Neural-network predictions for possibly hypothetical materials (not simulated directly).

compound	space group	theory	transverse speed of sound [km/s]
Nb₃N₇	Im3̄m, no. 229	ML-DFT (r2SCAN)	3.82
CuSe2O6F2	P-1	ML-r2SCAN+rVV10	2.05
La₆TlSb₃Se₂	C2/m, no. 12	ML-r2SCAN+rVV10	2.17
Si₃P₄O₁₂	I4̄3d, no. 220	ML-DFT (r2SCAN)	3.30
Ta₂Fe₄Ir₃	P3̄m1, no. 164	ML-DFT (r2SCAN)	2.20
Tl₃ZrSb₃O₈	R3̄m, no. 166	ML-r2SCAN+rVV10	1.83
Sr₃Pt₄Zn₄	Immm, no. 71	ML-DFT (r2SCAN)	1.69
K₃Na₃Ba₂Sr₄Ir₁₈Ge₁₈	Cmm2, no. 35	ML-DFT (r2SCAN)	2.01
La₃Ga₁₃Co₃GePd₂Pt	P6̄m2, no. 187	ML-DFT (r2SCAN)	2.43
DyRuZn	P6̄2m, no. 189	ML-DFT (r2SCAN)	1.93
K₁₅NaB₆Se₂O₂₃	C2/c, no. 15	ML-DFT (r2SCAN)	2.64
TiTaMgIr	F4̄3m, no. 216	ML-DFT (r2SCAN)	2.60
LaYAu3	Cmcm	ML-DFT (r2SCAN)	1.25
delta-Ni₅Ga₃	-	ML-DFT (r2SCAN)	2.86
Rh4IrNi3	C2/m	ML-DFT (r2SCAN)	3.19
BaPdAsO₆	P312, no. 149	ML-DFT (r2SCAN)	2.72
SrMg₁₉Zn₂₄Au₁₄	P4mm, no. 99	ML-DFT (r2SCAN)	1.88
Y₅Al₄Ga₈Sn₆B₃	P4/nmm, no. 129	ML-DFT (r2SCAN)	2.54
BaHfZnAl₂	I4̄m2, no. 119	ML-DFT (r2SCAN)	2.36
AuAsSe	Pca2₁, no. 29	ML-r2SCAN+rVV10	1.53
AgSn2Se3S	R-3m	ML-r2SCAN+rVV10	1.51
La4Mg8Co3Ge4Ir	P1	ML-DFT (r2SCAN)	2.59
Cu₃Au₁₄S₂₄	Cm, no. 8	ML-DFT (r2SCAN)	1.44
La₄Pd₃Mg	Pmm2, no. 25	ML-DFT (r2SCAN)	1.40